Surrogate-model predictions for possibly hypothetical materials (not simulated directly).

According to ML-r2SCAN with HSE06 band edges, Rh_P in AlInP2 (I-42d, tetragonal) (remark: further charges may be stable) has a (0/-) CTL below the CBM of 1.0 eV.
At the ML-r2SCAN with HSE06 band edges level, N vacancy in CdC2O2N2 (R3c) (remark: further charges may be stable) shows a (0/-) CTL below the CBM of 0.9 eV.
According to ML-r2SCAN+rVV10 with HSE06 band edges, N on Te's site in AgSbTeS (C2/m) (remark: further charges may be stable) has a (0/-) CTL below the CBM of 0.9 eV.
According to ML-r2SCAN+rVV10 with HSE06 band edges, Na_Ca in Bi2CaBa2 (Cmc21, orthorhombic) (remark: further charges may be stable) has a (0/-) CTL below the CBM of 1.3 eV.
According to ML-r2SCAN with HSE06 band edges, Li_Mg in barium magnesium carbonate (R-3c, rhombohedral) (remark: further charges may be stable) has a (0/-) CTL below the CBM of 5.4 eV.
At the ML-DD-RSH-CAM level, N_O in dysprosium oxide (C2/m, monoclinic) (remark: further charges may be stable; 4f levels left out) shows a (0/-) CTL below the CBM of 4.0 eV.
According to ML-r2SCAN with HSE06 band edges, Ge_i in distrontium germanide (Pnma, orthorhombic) (remark: further charges may be stable) has a (0/-) CTL below the CBM of 0.1 eV.
At the ML-hybrid DFT (HSE06) level, C on As's site in ZnAs2 (P43212) (remark: further charges may be stable) shows a (0/-) CTL below the CBM of 1.5 eV.